Machine-learning estimates, not calculations

{"compound": "HfO2", "space_group": "Pca21", "system": "As on O's site next to Zr on Hf's site", "method": "estimated hybrid DFT (HSE06)", "remark": "shallow levels aren't counted", "(+5/+7) thermodynamic transition level above the valence band edge [eV]": 0.96}
{"compound": "GaN", "system": "F replacing N paired with an interstitial Co atom (F_N–Co_i)", "method": "estimated hybrid DFT (HSE06)", "remark": "shallow levels aren't counted", "(+1/+3) thermodynamic transition level above the valence band edge [eV]": 1.76}
{"compound": "theta-Al2O3", "system": "Cu replacing Al paired with an interstitial Cu atom (Cu_Al–Cu_i)", "method": "surrogate hybrid DFT (HSE06)", "remark": "shallow levels aren't counted", "(0/+1) thermodynamic transition level above the valence band edge [eV]": 2.25}
{"compound": "Si", "system": "substitutional Te impurity paired with an interstitial Be atom (Te_Si–Be_i)", "method": "ML-estimated hybrid DFT (HSE06)", "remark": "shallow levels aren't counted", "(+1/+2) thermodynamic transition level above the valence band edge [eV]": 0.81}
{"compound": "β-Ga2O3", "space_group": "C2/m", "system": "S replacing O paired with Sr replacing Ga (SO–SrGa)", "method": "ML-hybrid DFT (HSE06)", "remark": "shallow levels aren't counted", "(−1/+1) thermodynamic transition level above the valence band edge [eV]": 2.16}
{"compound": "ZnTe", "system": "F replacing Te paired with N replacing Te (FTe–NTe)", "method": "ML-hybrid DFT (HSE06)", "remark": "shallow levels aren't counted", "(−2/0) thermodynamic transition level above the valence band edge [eV]": 1.83}
{"compound": "HfZrO4", "space_group": "Pc", "system": "Sb replacing Zr paired with W replacing Hf (SbZr–WHf), chemically ordered alloy", "method": "ML-estimated hybrid DFT (HSE06)", "remark": "shallow levels aren't counted", "(−4/−3) thermodynamic transition level above the valence band edge [eV]": 5.09}
{"compound": "zinc-blende CdTe", "space_group": "F-43m", "system": "Si on Cd's site next to interstitial Fe", "method": "ML-predicted hybrid DFT (HSE06)", "remark": "shallow levels aren't counted", "(0/+2) thermodynamic transition level above the valence band edge [eV]": 1.17}